Machine-learning estimates, not calculations

film of CuI(110) [F4̄3m] on GeS(001) [Pnma]; ML-predicted r2SCAN+rVV10; separation work: 0.27 J/m²